Surrogate-model predictions

HfZrO4 (space group Pc), complex of the Te-on-O substitution and the Sc-on-Hf substitution at nearest-neighbour separation, an ordered alloy by surrogate HSE06 → binding energy (attraction positive) for Sc_Hf(-1) + Te_O(+2) → Sc_Hf–Te_O(+1) 0.98 eV
cuprite Cu2O, Ta on the Cu sublattice with Ge on the Cu sublattice as its nearest neighbour by ML-estimated HSE06 → binding energy (positive if they attract) (Ge_Cu(0) + Ta_Cu(+1) → Ge_Cu–Ta_Cu(+1)) 0.83 eV
CuAu-I ordered InGaAs2 (space group P-4m2), complex of N at a site normally held by As and C substituting for In at nearest-neighbour separation, an ordered alloy by ML-predicted HSE06 → binding energy (positive if they attract) (between neutral defects) 0.12 eV
4H-SiC, N-on-C substitution paired with substitutional Ca on the Si site at nearest-neighbour distance by surrogate HSE06 → defect-pair binding energy for Ca_Si(-1) + N_C(+1) → Ca_Si–N_C(0) 1.8 eV
wurtzite GaN (space group P63mc), Nb on Ga's site next to interstitial Li by estimated HSE06 → binding energy for E_F pinned at mid-gap -0.79 eV
alpha-quartz SiO2, Ca_Si-Na_i complex by ML-estimated HSE06 → binding energy associated with Ca_Si(+1) + Na_i(+1) → Ca_Si–Na_i(+2) 0.18 eV
baddeleyite-type HfO2, Co interstitial beside C at an O site by estimated HSE06 → fixed-charge binding energy for C_O(-2) + Co_i(0) → C_O–Co_i(-2) 0.64 eV
α-Al2O3, La_Al-Sc_Al pair by ML-predicted HSE06 → neutral binding energy 0.22 eV